Surrogate-model predictions

With ML-estimated HSE06, we obtain for a complex of a K interstitial and an extra, interstitial K atom in α-quartz SiO2 a binding energy (attraction positive) for K_i(-1) + K_i(+1) → K_i–K_i(0) of 2.11 eV.
Calculations on the Ti_Zn-H_i pair in wurtzite ZnO [P63mc] with estimated HSE06 yield a fixed-charge binding energy for Ti_Zn(+1) + H_i(+1) → Ti_Zn–H_i(+2) of -0.58 eV.
With estimated HSE06, we obtain for interstitial Cu next to interstitial H in rock-salt MgO an energy lowering upon pairing, Cu_i(+1) + H_i(+1) → Cu_i–H_i(+2) of -0.03 eV.
With ML-predicted HSE06, we obtain for an interstitial Co atom as a nearest neighbour of the Co interstitial in 3C-SiC an equilibrium binding energy at the valence band's top of -1.39 eV.
Calculations on Bi on Ge's site next to interstitial Fe in diamond-cubic Ge [Fd-3m] with ML-HSE06 yield a binding energy for E_F pinned at mid-gap of -0.06 eV.
With ML-estimated HSE06, we obtain for a missing sulfur atom beside substitutional niobium on the molybdenum sublattice in bulk 2H-MoS2 a charge-conserving binding energy for Nb_Mo(-1) + v_S(-1) → Nb_Mo–v_S(-2) of -0.51 eV.
Calculations on the nearest-neighbour configuration of the Sn_Al substitutional defect and a vacant Al site in α-Al2O3 with surrogate HSE06 yield a reaction energy gain for Sn_Al(+1) + v_Al(-3) → Sn_Al–v_Al(-2) of 1.73 eV.
With ML-HSE06, we obtain for the In_W substitutional defect and a vacancy on the W sublattice on neighbouring sites in 2H-WSe2 [P63/mmc] a binding energy (Fermi level at the valence band's top) of 1.24 eV.
Calculations on an extra, interstitial N atom beside Ca in place of one In atom in bixbyite In2O3 with ML-estimated HSE06 yield a neutral complex dissociation energy of 2.31 eV.
Calculations on one Mg atom in place of a host Si atom and the Cu_i defect on neighbouring sites in silicon with estimated HSE06 yield a binding energy (positive if they attract) (Mg_Si(0) + Cu_i(+1) → Mg_Si–Cu_i(+1)) of 0.91 eV.
With surrogate HSE06, we obtain for an iron atom occupying a gallium site paired with nitrogen replacing an arsenic atom in zinc-blende GaAs a binding energy for all-neutral constituents of 0.24 eV.
With surrogate HSE06, we obtain for Al on the Ga site next to Fe replacing a Ga atom in β-Ga2O3 [C2/m] a E_B (neutral) of 0 eV.
With estimated HSE06, we obtain for the La_In substitutional defect directly beside substitutional Ti on the In site in zinc-blende InP a reaction energy gain for La_In(0) + Ti_In(+1) → La_In–Ti_In(+1) of 0.12 eV.
With ML-HSE06, we obtain for Y on the Hf sublattice and substitutional As on the Hf site side by side in monoclinic HfO2 a binding energy (attraction positive) for As_Hf(-3) + Y_Hf(-1) → As_Hf–Y_Hf(-4) of -0.44 eV.
Calculations on one C atom in place of a host P atom immediately neighbouring Mo at a site normally held by Ga in 3C-GaP with ML-estimated HSE06 yield a binding energy (positive if they attract) (Fermi level at mid-gap) of 0.64 eV.
With ML-estimated HSE06, we obtain for one S atom in place of a host N atom as a nearest neighbour of the Al_Si substitutional defect in Si2N2O [Cmc21] a binding energy (Fermi level at mid-gap) of 1.14 eV.